ML estimates for possibly hypothetical materials:

At the ML-r²SCAN level, CaPd4CuAl2 in P-6m2 shows a states at the Fermi level of 0.39 per eV per atom.
At the ML-r²SCAN level, Ti2AgZr4In in R-3m shows a permittivity at 633 nm (ε2) of 22.
At the ML-r2SCAN+rVV10 level, ThH2-structured diplatinum silicide (112) with a tin(100) overlayer (remark: this method failed a lab check) shows a work of adhesion (at most twice the metal's surface energy) of 1.2 J/m².
According to ML-r²SCAN, K2MgSnO4 in I-4 has an electron mass (in the ab plane) of 0.5 m_e.